Estimates, from a fitted model

# ML-estimated elastic modulus [GPa]
Gd₀.₀₄Nd₃.₉₆MgFe = 45
Ce₀.₁₅Gd₀.₈₅Mn₂Ge₂ = 140
cubic La₀.₇₄Ba₀.₂₆Ga₆ (Pm3̄m, #221) = 90
Nb3Cr6Sb3Os2O28 = 260
NdAsP₂ = 100
CrSeO₄ = 120
rhombohedral Ta₀.₅₄Fe₀.₃Al₀.₁₄₇₂Zn₀.₀₁₂₈ (R3̄m, #166) = 250
orthorhombic BaCaSn (Pnma, #62) = 42
N₀.₉₉₇₅As₀.₀₀₂₅ = 3.1
Co₀.₀₁Ni₃.₀₃Al₀.₈₈Ta₀.₀₈ = 220
cubic La₁.₉₈Pr₀.₀₂O₃ (Ia3̄, #206) = 120
Ti₀.₉₇In₀.₀₃ = 120
Ti0.1Ta0.9C = 523
Sm₂SrGa₂O₇ = 210
Hg₃Br₄O = 20
Gd₂ZnAl₂O₇ = 220